# Machine-learning estimates for materials that may not exist (not first-principles results)

At the ML-r2SCAN+rVV10 level, a neutral missing tellurium atom in La1 Ni1 Te5 (Cmcm) (Te-rich) shows a defect formation enthalpy ΔH<sub>f</sub> of 0.86 eV.
At the ML-DFT (r2SCAN) level, Ca8 Pt2 Ti1 (Cm) shows an enthalpy of formation of -0.35 eV/atom.
At the ML-DFT (r2SCAN) level, a (201)-oriented surface of Nb5 S8 Sn1 (C2/m) shows a work function Φ of 4.53 eV.
At the ML-r2SCAN+rVV10 level, As2 Mg1 S4 (C2/m) shows a hole effective mass m<sub>h</sub>* of 0.87 m_e.
According to ML-r2SCAN+rVV10, amorphous Si65Ca30P5 oxide (remark: a learned potential made the glass) has a mass density of 2.59 g cm⁻³.
At the ML-DFT (r2SCAN) level, Al1 Fe10 Ge9 Ta10 (P-4) shows a shear modulus of 107 GPa.
At the ML-r2SCAN with HSE06 band edges level, a missing oxygen atom in Be1 O3 Rb1 Sc1 (P2<sub>1</sub>/m) (remark: further charges may be stable) shows an ε(0/+1) − E<sub>v</sub> of 4.03 eV.
At the ML-DFT (r2SCAN) level, Hf2 Mg1 Nb1 (Cm) shows a shear modulus of 39.3 GPa.
According to ML-DFT (r2SCAN), the (101) surface of Ba3Ga2N4 (C2/c) (from the bulk band edges) has an IP of 2.18 eV.
At the ML model of a learned potential level, amorphous Si<sub>14.1</sub>Ta<sub>13.1</sub>Ti<sub>4.8</sub>O<sub>63.3</sub>N<sub>4.8</sub> shows a mass density of 4.45 g cm⁻³.
At the ML-DFT (r2SCAN) level, a dilute Sc solute in bcc Pd shows a solution energy E<sub>sol</sub> (elemental solute reference) of -3.77 eV.
According to ML-r2SCAN+rVV10, Ag1 Mg1 (Pnma) has a bulk modulus B of 68 GPa.
According to ML-r2SCAN+rVV10, La1 Sc1 Se3 (Imm2) has an electron effective mass of 0.49 m_e.
At the ML-r2SCAN+rVV10 level, Ga4 S4 Sn1 (Pa-3) shows a shear modulus of 29.7 GPa.
At the ML-hybrid DFT (HSE06) level, fluorine at the oxygen position in Ge1 O6 Si1 Zr1 (R3) (remark: further charges may be stable) shows an ε(0/+1) − E<sub>v</sub> of 4.97 eV.
At the ML-DFT (r2SCAN) level, amorphous Al<sub>41.6</sub>O<sub>50.2</sub>N<sub>8.2</sub> (remark: a learned potential made the glass) shows a static dielectric constant ε<sub>0</sub> of 8.8.